Crystal  Space group  System  Method  Remark  Result
CrK₃Sc₂Se₆  P2/m  -  ML-r2SCAN+rVV10  -  bulk modulus 45.8 GPa
Si₀.₀₃₁₂₅Ge₀.₉₆₈₇₅/ZnSe heterostructure on Si₀.₇₅Ge₀.₂₅(110)  -  -  ML-HSE06 + SOC  this method failed a lab check  electron barrier from the first layer into the second 0.08 eV
Ni₃Sc  P6₃/mmc  migration of the Ni vacancy, path: the easiest  ML-r2SCAN on a learned potential's paths  -  migration barrier 1.19 eV
Bi₃CuSc₅ (101̄0)  P6₃/mcm  -  ML-r2SCAN+rVV10  -  surface energy 0.93 J/m²
AlGa₃In₈P₁₂  Cc  neutral Ga-site vacancy, Ga-rich  ML-r2SCAN  -  formation energy 4.55 eV
Ga₂LaO₆Y  I4̄  -  ML-r2SCAN  -  static dielectric constant 23.0
Al₂Br₁₇In₂Na₃Sn₃  Pbcm  -  ML-r2SCAN+rVV10  -  electron effective mass 1.15 electron masses
RbAgNpTe3  Cmcm  (010) surface  ML-r2SCAN+rVV10  -  surface energy 0.31 J/m²
Sr(111)/CaMoO₄(112) interface  -  -  ML-r2SCAN+rVV10 with HSE06 band edges  -  electron barrier 0.37 eV
AgO₈P₂Sb  C2/m  -  ML-r2SCAN  -  hole mass 6.8 m_e
GaIr (011)  Pnma  -  ML-r2SCAN  -  adsorption energy of F by r2SCAN -0.46 eV
Mg(101̄0)/monolayer GaS junction  -  -  ML-r2SCAN+rVV10 with HSE06 band edges  this method failed a lab check  electron barrier 0.35 eV